Properties predicted by machine learning for materials that may not exist (not first-principles results)

Formula, Space group, Functional, Result
Mg4V15Co24Ni5, Immm, ML-r²SCAN, ρ × λ (best axis) 18.1 ×10⁻¹⁶ Ω m²
YCuAgSn₅, Cmmm, ML-r²SCAN, lowest plasmon frequency 13.2 eV